Machine-learning estimates, not calculations

We ran ML-HSE on As on O's site next to C on O's site in θ-Al2O3 (C2/m) and found that its pair binding energy (As_O (q = +1) + C_O (q = 0) ⇌ (As_O–C_O) (q = +1), isolated defects minus complex) is 2.98 eV.
When Si_O-V_In in cubic In2O3 is calculated with estimated HSE, the pair binding energy (Si_O (q = +2) + V_In (q = -1) ⇌ (Si_O–V_In) (q = +1), isolated defects minus complex) is 6.57 eV.
When La_Si-Mg_Si in β-Si3N4 is calculated with ML-predicted HSE, the pair binding energy (La_Si (q = 0) + Mg_Si (q = 0) ⇌ (La_Si–Mg_Si) (q = 0), isolated defects minus complex) is 1.59 eV.
We ran ML-HSE on Ag on Ge's site next to Si on Ge's site in diamond-cubic Ge (Fd-3m) and found that its pair binding energy (Ag_Ge (q = -1) + Si_Ge (q = 0) ⇌ (Ag_Ge–Si_Ge) (q = -1), isolated defects minus complex) is 0.07 eV.
When W on Hf's site next to interstitial Ni in HfO2 (Pca21) is calculated with surrogate HSE, the pair binding energy (W_Hf (q = +1) + Ni_i (q = +1) ⇌ (W_Hf–Ni_i) (q = +2), isolated defects minus complex) is 0.46 eV.
We ran estimated HSE on Sn_B-H_i in cubic BAs (F-43m, cubic) and found that its pair binding energy (p-type limit, EF = Ev, isolated defects minus complex) is -0.26 eV.
When In_Si-K_i in zircon-type ZrSiO4 is calculated with ML-estimated HSE, the pair binding energy (In_Si (q = -1) + K_i (q = -1) ⇌ (In_Si–K_i) (q = -2), isolated defects minus complex) is 0.29 eV.
We ran estimated HSE on Cu_i-F_i in C (Fd-3m, cubic) and found that its pair binding energy (n-type limit, EF = Ec, isolated defects minus complex) is -0.09 eV.
When Y_Si-V_O in HfSiO4 (I4_1/amd, tetragonal) is calculated with estimated HSE, the pair binding energy (Y_Si (q = -1) + V_O (q = 0) ⇌ (Y_Si–V_O) (q = -1), isolated defects minus complex) is 0.88 eV.
When interstitial F next to interstitial N in diamond cubic Si (Fd-3m) is calculated with ML-HSE, the pair binding energy (F_i (q = +1) + N_i (q = -1) ⇌ (F_i–N_i) (q = 0), isolated defects minus complex) is 2.15 eV.
When interstitial Ge next to interstitial N in zinc-blende SiGe (F-43m) (an ordered alloy) is calculated with surrogate HSE, the pair binding energy (neutral defects, isolated defects minus complex) is 1.46 eV.
When Mn_Zn-Co_i in B4 ZnO is calculated with estimated HSE, the pair binding energy (EF = Ev + Eg/2, isolated defects minus complex) is 0.47 eV.
When Re_Mo-Cu_i in 2H-MoS2 (P6_3/mmc, hexagonal) is calculated with ML-HSE, the pair binding energy (neutral defects, isolated defects minus complex) is 0.47 eV.
We ran estimated HSE on S_Se-C_i in zinc-blende ZnSe and found that its pair binding energy (S_Se (q = 0) + C_i (q = -1) ⇌ (S_Se–C_i) (q = -1), isolated defects minus complex) is 0.34 eV.
We ran estimated HSE on Be on Ga's site next to K on Ga's site in β-Ga2O3 (C2/m) and found that its pair binding energy (Be_Ga (q = 0) + K_Ga (q = +1) ⇌ (Be_Ga–K_Ga) (q = +1), isolated defects minus complex) is 1.68 eV.
When Cl_S-Mg_Zn in zinc-blende ZnS is calculated with surrogate HSE, the pair binding energy (neutral defects, isolated defects minus complex) is 0.2 eV.
We ran ML-estimated HSE on interstitial Cl next to interstitial H in wurtzite AlN (P63mc) and found that its pair binding energy (neutral defects, isolated defects minus complex) is 2.55 eV.
We ran ML-predicted HSE on P_O-P_Si in quartz (SiO2) (P3_221, trigonal) and found that its pair binding energy (EF = Ev + Eg/2, isolated defects minus complex) is 2.28 eV.
When Ag on Ge's site next to Ti on Ge's site in rutile GeO2 (P42/mnm) is calculated with estimated HSE, the pair binding energy (Ag_Ge (q = +1) + Ti_Ge (q = 0) ⇌ (Ag_Ge–Ti_Ge) (q = +1), isolated defects minus complex) is 0.2 eV.
When Ag on Si's site next to interstitial Cl in Si2N2O (Cmc21) is calculated with ML-HSE, the pair binding energy (Ag_Si (q = -1) + Cl_i (q = +1) ⇌ (Ag_Si–Cl_i) (q = 0), isolated defects minus complex) is 2.08 eV.
When Cl_i-Li_i in wurtzite GaN is calculated with estimated HSE, the pair binding energy (neutral defects, isolated defects minus complex) is 1.55 eV.
We ran ML-HSE on Cd on Mg's site next to Fe on Mg's site in MgO (Fm-3m) and found that its pair binding energy (Cd_Mg (q = -1) + Fe_Mg (q = -1) ⇌ (Cd_Mg–Fe_Mg) (q = -2), isolated defects minus complex) is 0.16 eV.
When Ga_F-Sn_Ca in fluorite CaF2 is calculated with ML-estimated HSE, the pair binding energy (Ga_F (q = -1) + Sn_Ca (q = -2) ⇌ (Ga_F–Sn_Ca) (q = -3), isolated defects minus complex) is 0.85 eV.
We ran ML-predicted HSE on Ba_Y-Mo_Y in cubic Y2O3 and found that its pair binding energy (Ba_Y (q = -1) + Mo_Y (q = -1) ⇌ (Ba_Y–Mo_Y) (q = -2), isolated defects minus complex) is -0.01 eV.